{"formula": "RuCo intermetallic", "sg": "Pm-3m", "case": "(110) surface", "xc": "ML-RPBE", "sulfur adsorption energy calculated with the RPBE functional [eV]": -2.07}
{"formula": "amorphous Te0.84Ti0.16O2", "xc": "ML-r2SCAN with HSE06's shift", "remark": "a learned potential made the glass; this method failed a lab check", "predicted Tauc-plot optical bandgap [eV]": 3.53}
{"formula": "TiV2MoO10", "sg": "P4/n", "case": "(001) surface", "xc": "ML-r2SCAN", "surface energy γ [J/m²]": 0.21}
{"formula": "amorphous Si0.63Al0.37O1.815", "xc": "ML-r2SCAN", "remark": "a learned potential made the glass", "per-atom formation energy [eV atom⁻¹]": -2.96}
{"formula": "monolayer SnSe on ZrSiS", "xc": "ML-r2SCAN+rVV10", "work of separation without relaxation [J/m²]": 0.39}
{"formula": "amorphous Ni53Ba34Cs13 oxide", "xc": "ML-r2SCAN+rVV10", "remark": "a learned potential made the glass", "mass per unit volume [g cm⁻³]": 5.50}
{"formula": "SrLu2Be2Cd4Te10", "sg": "P21", "xc": "ML-HSE06", "high-frequency relative permittivity": 7.32}
{"formula": "CdMgSSe", "sg": "P21/c", "xc": "ML-r2SCAN and r2SCAN+rVV10", "ε(0)": 7.7}